Estimated by a model fitted to DFT

{"formula": "copper germanium telluride (010)/silver(III) oxide (010) junction", "xc": "surrogate r2SCAN+rVV10", "remark": "this method failed a lab check: work of separation", "interfacial work of separation [J/m²]": 3.12}
{"formula": "P63/mmc Tc(10-10) on P4/mmm NbIr(110)", "xc": "surrogate r2SCAN+rVV10", "interfacial work of separation [J/m²]": 5.2}
{"formula": "Cu2SnTe3(010)/cesium(100) junction", "xc": "surrogate r2SCAN+rVV10", "interfacial work of separation [J/m²]": 1.41}
{"formula": "Fm-3m Ni(111) on Fm-3m HfC(100)", "xc": "surrogate r2SCAN+rVV10", "interfacial work of separation [J/m²]": 2.83}
{"formula": "chromium dioxide (101)/NaTmS2(10-14) junction", "xc": "surrogate r2SCAN+rVV10", "remark": "this method failed a lab check: work of separation", "interfacial work of separation [J/m²]": 1.06}
{"formula": "hexagonal lanthanum(0001)/praseodymium hexaboride (111) junction", "xc": "surrogate r2SCAN+rVV10", "interfacial work of separation [J/m²]": 2.19}
{"formula": "P-3m1 HfS2(0001) on F-43m BP(111)B", "xc": "surrogate r2SCAN+rVV10", "interfacial work of separation [J/m²]": 0.4}
{"formula": "Co2FeSi(110)/silver subfluoride (10-10) junction", "xc": "surrogate r2SCAN+rVV10", "interfacial work of separation [J/m²]": 2.21}
{"formula": "Fm-3m YSe(100) on R-3m Pt2Te3(0001)", "xc": "surrogate r2SCAN+rVV10", "interfacial work of separation [J/m²]": 0.93}
{"formula": "potassium bromide (100)/cadmium diphosphide (100) junction", "xc": "surrogate r2SCAN+rVV10", "interfacial work of separation [J/m²]": 0.32}
{"formula": "Rh(001) on WSi2(101) (molybdenum disilicide structure)", "xc": "surrogate r2SCAN+rVV10", "remark": "this method has passed no lab check, and failed one on pairs that react", "interfacial work of separation [J/m²]": 5.03}
{"formula": "ZrNi3(0001)/PrCd(111) junction", "xc": "surrogate r2SCAN+rVV10", "interfacial work of separation [J/m²]": 3.05}
{"formula": "tantalum arsenide (001)/copper dialuminide (110) junction", "xc": "surrogate r2SCAN+rVV10", "interfacial work of separation [J/m²]": 3.31}
{"formula": "copper(100)/strontium disulfide (100) junction", "xc": "surrogate r2SCAN+rVV10", "remark": "this method failed a lab check: work of separation", "interfacial work of separation [J/m²]": 1.49}
{"formula": "AgMg(110)/yttrium orthovanadate (100) (zircon type) interface", "xc": "surrogate r2SCAN+rVV10", "remark": "this method failed a lab check: a work of adhesion's change between two substrates", "interfacial work of separation [J/m²]": 0.74}
{"formula": "trivanadium silicide (110)/tungsten disilicide (101) junction", "xc": "surrogate r2SCAN+rVV10", "interfacial work of separation [J/m²]": 4.84}
{"formula": "trinickel diselenide (01-12)/indium nitride (11-20) junction", "xc": "surrogate r2SCAN+rVV10", "remark": "this method failed a lab check: work of separation", "interfacial work of separation [J/m²]": 0.77}
{"formula": "PtSn2(111)/tin(110) junction", "xc": "surrogate r2SCAN+rVV10", "interfacial work of separation [J/m²]": 1.16}
{"formula": "terbium(10-11)/TiAlN2(001) [rock salt (100)] junction", "xc": "surrogate r2SCAN+rVV10", "interfacial work of separation [J/m²]": 2.4}
{"formula": "Pm-3m TiIr3(100) on P63/mmc Pm(0001)", "xc": "surrogate r2SCAN+rVV10", "interfacial work of separation [J/m²]": 4.19}
{"formula": "Zr2Se(010)/copper indium sulfide (101) junction", "xc": "surrogate r2SCAN+rVV10", "remark": "this method failed a lab check: work of separation", "interfacial work of separation [J/m²]": 2.28}
{"formula": "Nb5Te4(110)/platinum(100) junction", "xc": "surrogate r2SCAN+rVV10", "interfacial work of separation [J/m²]": 2.55}
{"formula": "niobium diselenide (0001)/Nb5Se4(110) junction", "xc": "surrogate r2SCAN+rVV10", "interfacial work of separation [J/m²]": 0.82}
{"formula": "dimolybdenum nitride (001)/LiGa(110) junction", "xc": "surrogate r2SCAN+rVV10", "interfacial work of separation [J/m²]": 2.2}
{"formula": "tantalum hemicarbide (10-10)/Ti2AlN(10-10) junction", "xc": "surrogate r2SCAN+rVV10", "interfacial work of separation [J/m²]": 3.39}
{"formula": "silicon disulfide (010)/arsenic telluride (001) junction", "xc": "surrogate r2SCAN+rVV10", "interfacial work of separation [J/m²]": 0.22}
{"formula": "Co2Al9(001)/hafnium disulfide (0001) junction", "xc": "surrogate r2SCAN+rVV10", "remark": "this method failed a lab check: work of separation", "interfacial work of separation [J/m²]": 0.79}
{"formula": "cobalt monogermanide (001)/Ti8C5(01-15) junction", "xc": "surrogate r2SCAN+rVV10", "interfacial work of separation [J/m²]": 3.61}
{"formula": "Pd4Se(001)/LaRh(010) junction", "xc": "surrogate r2SCAN+rVV10", "interfacial work of separation [J/m²]": 3.11}
{"formula": "Fm-3m Co(111) on R-3m NaHoS2(0001)", "xc": "surrogate r2SCAN+rVV10", "remark": "this method failed a lab check: work of separation", "interfacial work of separation [J/m²]": 0.44}
{"formula": "Pnma NiSi(111) on Fm-3m Ni(110)", "xc": "surrogate r2SCAN+rVV10", "interfacial work of separation [J/m²]": 4.75}
{"formula": "hafnium nitride (100)/NiSi3P4(100) junction", "xc": "surrogate r2SCAN+rVV10", "remark": "this method failed a lab check: work of separation", "interfacial work of separation [J/m²]": 1.67}